Properties predicted by machine learning for materials that may not exist (not calculations).

compound & space group & system & method & remark & result \\
\hline
YSeF & P21/m & N on Se's site, in the growth that favours it most & ML-r2SCAN with HSE06 band edges & further charges may be stable & formation energy with Fermi level in mid gap 1.51 eV \\
hexagonal Y$_{3}$CuIn$_{3}$Ge$_{2}$ & P$\bar{6}$2m & - & ML-r2SCAN meta-GGA & - & estimated band gap 0.00 eV \\
La7YSi4Po6O14 & P-1 & - & ML-r2SCAN meta-GGA & - & hole mass 0.76 m_e \\
orthorhombic Ba$_{2}$InNb & Pmc2$_{1}$ & - & ML-r2SCAN meta-GGA & - & estimated band gap 0.00 eV \\
LiAlO$_{2}$(100) (γ-LiAlO2 type)/V(110) interface & - & - & ML-r2SCAN+rVV10 with HSE06 band edges & - & electron barrier 1.95 eV \\
cubic Pa$_{3}$Rh$_{3}$Bi$_{4}$ & I$\bar{4}$3d & - & ML-r2SCAN meta-GGA & - & electronic permittivity 31.7 \\
amorphous BaSrO2 on GaN & - & - & ML-r2SCAN with hybrid band edges & a learned potential made the glass; this method failed a lab check & electron barrier 0.78 eV \\
VZn3Ni2Ru2 & I4/mmm & (100) surface & ML-r2SCAN meta-GGA & - & work function 4.60 eV \\
SnSeO4 & P-1 & (011) surface, from the bulk band edges & ML-r2SCAN+rVV10 & - & ionization potential 7.55 eV \\
monoclinic Na$_{5}$AgPbO$_{6}$ & Pm & - & ML-r2SCAN0 & without LO-TO splitting & top optical phonon 606 cm⁻¹ \\
ZrBr3 & P63/mcm & (0001) surface & ML-r2SCAN+rVV10 & - & surface energy 0.12 J/m² \\
In(101) [I4/mmm]/LaSr(100) [Pm$\bar{3}$m] stack & - & - & ML-r2SCAN+rVV10 & this method failed a lab check & work of separation 1.76 J/m² \\
amorphous Si10Te70Se20 & - & - & ML-r2SCAN with HSE06's shift & a learned potential made the glass; this method failed a lab check & estimated Tauc gap 0.69 eV \\
Sr2GaVN4 & Cmc21 & - & ML-r2SCAN meta-GGA & - & shear modulus 45.4 GPa \\
hexagonal HfTaWC$_{3}$ & P6$_{3}$mc & - & ML-r2SCAN meta-GGA & - & mean linear thermal expansion at 300 K 5.3 ppm/K \\
hexagonal BaS$_{7}$Sb$_{12}$ & P6$_{3}$/m & - & ML-r2SCAN meta-GGA & - & mean electron mass 0.43 electron masses \\